1. 1L MoSSe (Se side down)/Cd(10-10) interface: ML-r2SCAN+rVV10 unrelaxed work of adhesion 0.43 J m-2
2. Ba3ZnPtO6 [R-3c], La on Ba's site, in the growth that favours it most: ML-r2SCAN with HSE06 band edges (remark: further charges may be stable) formation energy (EF = Eg/2) 0.86 eV
3. CaAlP2 [C2/c]: ML-r2SCAN me* 0.49 m_e
4. NbCrN on GaN(0001): ML-r2SCAN with HSE06 band edges (remark: this method failed a lab check) n-type barrier height 0.71 eV
5. Ba2SrFe2O6 [I4/mmm, tetragonal], (105)-oriented surface: ML-r2SCAN+U surface energy σ 0.94 J m-2
6. Ta5Fe [P4/mmm, tetragonal], (113)-oriented surface: ML-r2SCAN work function 4.17 eV
7. TiO2-ended SrTiO3(001) covered by TiAl(101): ML-r2SCAN+rVV10 with HSE06 band edges n-type barrier height 0.00 eV
8. V6FeO7 [R-3, rhombohedral]: ML-r2SCAN+U K0 188 GPa